ML estimates for real and hypothetical materials (not calculations).

Er3Pt2Ge3 (Cmcm) was studied in ML-DFT (r2SCAN), where its bulk resistivity at room temperature equals 45.9 μΩ·cm. Within ML-DFT (PBEsol), orthorhombic Sc-Ru-In compound Sc4Ru3In (Cmmm, No. 65) is found to have a bulk resistivity at room temperature of 12.1 μΩ·cm. orthorhombic chromium telluride (Cr3Te4) (Cmmm, No. 65) was studied in ML-DFT (r2SCAN), where its bulk resistivity at room temperature equals 58 μΩ·cm. tetragonal Ca-Pb compound CaPb (P4/mmm, No. 123) was studied in ML-PBEsol + SOC, where its bulk resistivity at room temperature equals 19.7 μΩ·cm. Within ML-PBEsol + SOC, Ti12Ga15Ni8Mo3Ir2 (I4/mmm) is found to have a bulk resistivity at room temperature of 89 μΩ·cm. Sr2LaRh (P4/nmm) was studied in ML-DFT (r2SCAN), where its bulk resistivity at room temperature equals 34.2 μΩ·cm. rhombohedral Dy-Fe-Ni compound Dy2Fe3Ni (R-3m, No. 166) was studied in ML-DFT (r2SCAN), where its bulk resistivity at room temperature equals 30.9 μΩ·cm. orthorhombic Ba-Au-Zn compound Ba2Au2Zn (Immm, No. 71) was studied in ML-DFT (r2SCAN), where its bulk resistivity at room temperature equals 59 μΩ·cm. hexagonal Ba-Pt-Zn compound BaPtZn4 (P-6m2, No. 187) was studied in ML-DFT (r2SCAN), where its bulk resistivity at room temperature equals 35.1 μΩ·cm. TaMo2W6C5 (P-62m) was studied in ML-DFT (r2SCAN), where its bulk resistivity at room temperature equals 26.8 μΩ·cm. Within ML-DFT (r2SCAN), cubic W-Re compound WRe (Pm-3m, No. 221) is found to have a bulk resistivity at room temperature of 16.1 μΩ·cm. Within ML-DFT (PBEsol), cubic Co-Nb-Ga compound Co2NbGa (Fm-3m, No. 225) is found to have a bulk resistivity at room temperature of 38.6 μΩ·cm. orthorhombic CPd5As3 (Cmcm, No. 63) was studied in ML-DFT (r2SCAN), where its bulk resistivity at room temperature equals 73 μΩ·cm. Within ML-DFT (r2SCAN), YHf4Al4FeGe4 (P4bm) is found to have a bulk resistivity at room temperature of 35.4 μΩ·cm. Within ML-DFT (r2SCAN), tetragonal niobium gallium iron germanide (Nb4GaFe6Ge4) (P4/mmm, No. 123) is found to have a bulk resistivity at room temperature of 73 μΩ·cm. Within ML-DFT (r2SCAN), monoclinic Sr-Mg-Au compound Sr8MgAu2 (C2/m, No. 12) is found to have a bulk resistivity at room temperature of 68 μΩ·cm. monoclinic nickel gold nitride (Ni4AuN) (C2/c, No. 15) was studied in ML-DFT (PBEsol), where its bulk resistivity at room temperature equals 32.8 μΩ·cm. Pd2MoTc2 (Cmmm) was studied in ML-DFT (r2SCAN), where its bulk resistivity at room temperature equals 18.9 μΩ·cm. Within ML-DFT (r2SCAN), HfCu2Zn (P63/mmc) is found to have a bulk resistivity at room temperature of 29.3 μΩ·cm. Within ML-DFT (r2SCAN), Sr5Al2Si3Os5 (P-1) is found to have a bulk resistivity at room temperature of 111 μΩ·cm. monoclinic scandium nitride (Sc3N) (C2/m, No. 12) was studied in ML-DFT (r2SCAN), where its bulk resistivity at room temperature equals 58 μΩ·cm. Within ML-PBEsol + SOC, cubic W-Ti compound WTi (Fd-3m, No. 227) is found to have a bulk resistivity at room temperature of 26.1 μΩ·cm. Mn2Fe7 (P-3m1) was studied in ML-DFT (r2SCAN), where its bulk resistivity at room temperature equals 20.4 μΩ·cm. Within ML-DFT (PBEsol), monoclinic gallium carbide (Ga7C) (C2/m, No. 12) is found to have a bulk resistivity at room temperature of 21.9 μΩ·cm. Within ML-DFT (r2SCAN), hexagonal strontium zinc carbide (SrZnC) (P6_3/mmc, No. 194) is found to have a bulk resistivity at room temperature of 32.9 μΩ·cm. Within ML-DFT (r2SCAN), orthorhombic barium titanium gallium nitride (Ba24Ti4Ga3N9) (Amm2, No. 38) is found to have a bulk resistivity at room temperature of 151 μΩ·cm. Within ML-DFT (r2SCAN), hexagonal lithium palladium arsenide (Li6Pd5As) (P-62m, No. 189) is found to have a bulk resistivity at room temperature of 12.9 μΩ·cm. Within ML-DFT (r2SCAN), TcAs2 (C2/m) is found to have a bulk resistivity at room temperature of 85 μΩ·cm. Within ML-DFT (r2SCAN), NaSr4Tm3Se8 (R-3m) is found to have a bulk resistivity at room temperature of 29.1 μΩ·cm. hexagonal Sc-Cu compound ScCu2 (P6_3/mmc, No. 194) was studied in ML-DFT (r2SCAN), where its bulk resistivity at room temperature equals 34.4 μΩ·cm. Ag3Au3Ga (Cm) was studied in ML-DFT (r2SCAN), where its bulk resistivity at room temperature equals 8.5 μΩ·cm. rhombohedral yttrium scandium niobium phosphide (Y4Sc5NbP10) (R-3m, No. 166) was studied in ML-DFT (r2SCAN), where its bulk resistivity at room temperature equals 29.5 μΩ·cm.